Surrogate-model predictions

Crystal, Space group, System, Functional, Remark, Transition level below conduction band (+7/+5) [eV]
monoclinic zirconia, P2₁/c, Si–Cu defect pair (Si(O)–Cuᵢ), surrogate HSE, shallow levels aren't counted, 3.04